Neural-network predictions for possibly hypothetical materials (not simulated directly)

| crystal | symmetry | method | predicted bandgap [eV] |
|---|---|---|---|
| BaCa5Mg4 | P4/mmm | ML-HSE06 | 0.00 |
| Cs3FeI3Br2F | P1 | ML-HSE06 | 2.38 |
| CaInBS4 | C2/m | ML-HSE06 | 2.81 |
| Nb5Se2 | I4/mmm | ML-HSE06 | 0.00 |
| Rb2Mn3In6MoCl30 | Pbcn | ML-HSE06 | 2.57 |
| Pu2VO6 | P42/mnm | ML-HSEsol | 1.72 |
| LiAlF4 | P21/c | ML-HSE06 | 10.27 |
| CaRu2C2 | P-3m1 | ML-evGW0 | 0.15 |